Surrogate-model predictions

When a tetragonal Mo3B2(110)/orthorhombic RuB2(100) junction is calculated with ML-estimated r²SCAN+rVV10, the work of separation W_sep is 5.09 J/m^2.

We ran ML-estimated r²SCAN+rVV10 on Pnma Ni2Si(001) on C2/m Lu2Si2O7(010) (remark: this method failed a lab check: work of separation) and found that its work of separation W_sep is 1.38 J/m^2.

When a cubic LuMg(100)/cubic KZnF3(100) junction is calculated with ML-estimated r²SCAN+rVV10 (remark: this method failed a lab check: work of separation), the work of separation W_sep is 2.93 J/m^2.

We ran ML-estimated r²SCAN+rVV10 on Pmmn Cu3Sn(001) on Fm-3m Co2FeAl(100) and found that its work of separation W_sep is 3.28 J/m^2.

When Pb(111) on LaAlO3(11−20) (rhombohedral perovskite structure) is calculated with ML-estimated r²SCAN+rVV10 (remark: this method failed a lab check: a work of adhesion's change between two substrates), the work of separation W_sep is 0.48 J/m^2.

When R-3m MoB2(10-14) on P-3m1 Pr2O2S(01-11) is calculated with ML-estimated r²SCAN+rVV10 (remark: this method failed a lab check: work of separation), the work of separation W_sep is 1.31 J/m^2.

When a tetragonal NbP(101)/orthorhombic CsCuO(110) junction is calculated with ML-estimated r²SCAN+rVV10 (remark: this method failed a lab check: work of separation), the work of separation W_sep is 0.55 J/m^2.

When a trigonal MgBr2(0001)/trigonal Ag2BaS2(0001) junction is calculated with ML-estimated r²SCAN+rVV10, the work of separation W_sep is 0.34 J/m^2.

When the C49-type HfSi2(101)/Hf(0001) interface is calculated with ML-estimated r²SCAN+rVV10 (remark: this method has passed no lab check, and failed one on pairs that react), the work of separation W_sep is 3.84 J/m^2.

When an orthorhombic Y4C5(010)/hexagonal MgTe(10-10) junction is calculated with ML-estimated r²SCAN+rVV10 (remark: this method failed a lab check: work of separation), the work of separation W_sep is 1.06 J/m^2.

We ran ML-estimated r²SCAN+rVV10 on a bct In(101)/hexagonal Tm(0001) junction and found that its work of separation W_sep is 2.4 J/m^2.

When a hexagonal YSi2(10-11)/hexagonal YGa2(11-20) junction is calculated with ML-estimated r²SCAN+rVV10, the work of separation W_sep is 1.68 J/m^2.

We ran ML-estimated r²SCAN+rVV10 on Pm-3n V3Si(100) on Pm-3m VIr3(111) and found that its work of separation W_sep is 5.27 J/m^2.

We ran ML-estimated r²SCAN+rVV10 on a monoclinic MoO2(100)/Fe2P-type Pd2Si(11-21) junction and found that its work of separation W_sep is 1.67 J/m^2.

We ran ML-estimated r²SCAN+rVV10 on a hexagonal Ti(0001)/A15 Nb3Te(110) junction and found that its work of separation W_sep is 4.7 J/m^2.

We ran ML-estimated r²SCAN+rVV10 on an orthorhombic YSi(010)/tetragonal Mo3B2(201) junction and found that its work of separation W_sep is 2.68 J/m^2.

We ran ML-estimated r²SCAN+rVV10 on a body-centered cubic Nb(100)/cubic NbC(100) junction and found that its work of separation W_sep is 4.77 J/m^2.

When a monoclinic NbTe2(10-1)/B2 TmTl(110) junction is calculated with ML-estimated r²SCAN+rVV10, the work of separation W_sep is 1.18 J/m^2.

When a cubic LaB6(111)/monoclinic TaSb2(001) junction is calculated with ML-estimated r²SCAN+rVV10, the work of separation W_sep is 2.4 J/m^2.

We ran ML-estimated r²SCAN+rVV10 on Im-3m Mo(100) on P21/c TaON(11-1) (remark: this method failed a lab check: work of separation) and found that its work of separation W_sep is 3.05 J/m^2.

When a trigonal HfTe2(0001)/tetragonal Bi2O2Te(101) junction is calculated with ML-estimated r²SCAN+rVV10 (remark: this method failed a lab check: work of separation), the work of separation W_sep is 0.33 J/m^2.

When a tetragonal Zr9S2(001)/D8m W5Si3(100) junction is calculated with ML-estimated r²SCAN+rVV10, the work of separation W_sep is 4.18 J/m^2.

When P-6m2 NbN(10-11) on P6/mmm LaZn5(10-10) is calculated with ML-estimated r²SCAN+rVV10, the work of separation W_sep is 2.72 J/m^2.

When a tetragonal BaMoO4(112)/normal spinel MgIn2S4(100) junction is calculated with ML-estimated r²SCAN+rVV10, the work of separation W_sep is 0.53 J/m^2.

When an orthorhombic YCuS2(100)/cubic BaS(100) junction is calculated with ML-estimated r²SCAN+rVV10, the work of separation W_sep is 0.49 J/m^2.

When a cubic YZn(100)/body-centered cubic V(110) junction is calculated with ML-estimated r²SCAN+rVV10, the work of separation W_sep is 3.38 J/m^2.

We ran ML-estimated r²SCAN+rVV10 on an orthorhombic FeP2(101)/B1 LiF(100) junction and found that its work of separation W_sep is 0.36 J/m^2.

When a monoclinic CuAl(001)/cubic LaMg(100) junction is calculated with ML-estimated r²SCAN+rVV10, the work of separation W_sep is 2.73 J/m^2.

We ran ML-estimated r²SCAN+rVV10 on a cubic MgAu(111)/cubic AlAs(110) junction (remark: this method failed a lab check: work of separation) and found that its work of separation W_sep is 1.22 J/m^2.

We ran ML-estimated r²SCAN+rVV10 on a cubic CeO2(110)/orthorhombic Sc2S3(001) junction and found that its work of separation W_sep is 1.09 J/m^2.

We ran ML-estimated r²SCAN+rVV10 on a hexagonal Zr5Si3(0001)/hexagonal YSi2(11-20) junction and found that its work of separation W_sep is 2.84 J/m^2.

We ran ML-estimated r²SCAN+rVV10 on the scheelite-type LiYF4(112)/K(110) interface (remark: this method failed a lab check: a work of adhesion's change between two substrates) and found that its work of separation W_sep is 0.41 J/m^2.